# Predictions of a model fitted to DFT

Formula & Symmetry & Method & Highest polar longitudinal frequency [cm-1] \\
\hline
Ag1 P2 Rb5 & R-3m, No. 166 & ML-r2SCAN and r2SCAN+rVV10 & 311 \\